Estimates for ideal, clean interfaces

Pm-3m ScPt3(111) on P-62m Pd2Ge(11-21) by ML-predicted r2SCAN+rVV10 → W_sep 3.24 J m⁻²